Crystal  Symmetry  System  Functional  Remark  Result
amorphous Ge79Ti21 oxide  -  -  ML-r2SCAN+rVV10  a learned potential made the glass  mass density 3.6 g/cc
Ag₂V  I4/mmm  Ag vacancy (v_Ag) diffusion, path: the easiest  ML-r2SCAN on a learned potential's paths  -  barrier height for migration 0.3 eV